orthorhombic La3AgO5 (space group Pnma) by ML-r2SCAN+U → shear modulus 31.1 GPa
monoclinic BaCo3O6 (space group C2/m) by ML-r2SCAN+U → predicted band-gap energy 1.70 eV
cubic LiHfIn2 (space group Fm-3m) by ML-r2SCAN+rVV10, from the Fermi surface → mean plasma energy ħω_p 5.01 eV
monoclinic ordered SnSe0.5S1.5 (space group Cm), I_{Se} center by ML-r2SCAN+rVV10 with HSE06 band edges (remark: further charges may be stable) → charge-state transition level (+/0) referenced to the VBM 1.72 eV
In(101) on Hf-ended HfB2(0001) (aluminium diboride structure) by ML-r2SCAN+rVV10 (remark: this method failed a lab check) → interfacial work of separation 3.05 J/m²
orthorhombic YSc4Hf (space group Amm2) by ML-r2SCAN → bulk modulus K 59 GPa
Hf2Ga on an InAs(110) substrate by ML-r2SCAN → areal energy density of the interface 0.10 J/m²
Ca2Rh3PtSi4 (space group P-4m2), Rh and Si on each other's sites, charge: 0 by ML-r2SCAN → defect formation energy E_form of a closely spaced antisite pair 1.49 eV
La0.5Bi0.5Ga0.25Sc0.75O3/KTa0.75Nb0.25O3 on K0.5Ag0.5TaO3(001) by an ML model of a dielectric-dependent hybrid + spin-orbit coupling (remark: this method failed a lab check) → valence band discontinuity ΔEv (positive if higher in La0.5Bi0.5Ga0.25Sc0.75O3) 0.96 eV
InP/Ge on a (001) In0.1875Al0.8125P substrate by ML-HSE06 + spin-orbit coupling (remark: this method failed a lab check) → conduction band discontinuity ΔEc (positive if higher in Ge) 0.15 eV
orthorhombic Ho6Ni2Sn (space group Immm), (001) facet by ML-RPBE → ΔE_H (RPBE) -0.90 eV
monoclinic Ga2SeS2 (space group P2_1/c) by ML-r2SCAN+D4 → ΔHf -0.74 eV atom⁻¹
rhombohedral In4B6O15 (space group R3) by ML-HSE06 → predicted band-gap energy 5.00 eV
3C-Ag(110) contact on rhombohedral MgTiO3(0001) by ML-r2SCAN+rVV10 with HSE06 band edges (remark: this method failed a lab check) → n-type Schottky barrier 1.60 eV
ErPt2 on an InGaAs2(110) substrate by ML-r2SCAN → areal energy density of the interface 0.44 J/m²
orthorhombic NbCu2AuSe2O2 (space group Pbam) by ML-HSE06+D3 → predicted band-gap energy 1.07 eV
Ni(111) on CaMoO4(112) (scheelite structure) by ML-r2SCAN+rVV10 (remark: this method failed a lab check) → interfacial work of separation 0.95 J/m²
Ta0.6Si0.4O2.3/ML MoS2 by ML-r2SCAN with hybrid band edges (remark: a learned potential made the glass; this method failed a lab check) → conduction band discontinuity ΔEc (positive if higher in Ta0.6Si0.4O2.3) 1.33 eV
orthorhombic Nb4CoGe (space group Cmme) by ML-r2SCAN → predicted band-gap energy 0.00 eV
rhombohedral LiCoO2(10-14) grown on cubic CuI(100) by ML-r2SCAN+rVV10 with HSE06 band edges → valence band discontinuity ΔEv (positive if higher in LiCoO2) -1.66 eV
rhombohedral CrSbS3 (space group R-3) by ML-r2SCAN and r2SCAN+rVV10 → clamped-ion dielectric permittivity ε(∞) 11.3
melt-quenched amorphous In–As–S (43 at.% In, 35 at.% As and 22 at.% S) by ML-r2SCAN+rVV10 (remark: a learned potential made the glass) → mass density 5.62 g/cm3
TiGe2 on a ZnO(000-1) substrate by ML-r2SCAN with HSE06 band edges (remark: this method failed a lab check) → n-type Schottky barrier 0.36 eV
rhombohedral ordered Cs1.5Rb0.5O3 (space group R-3c) by ML-r2SCAN+rVV10 → bulk modulus K 24.3 GPa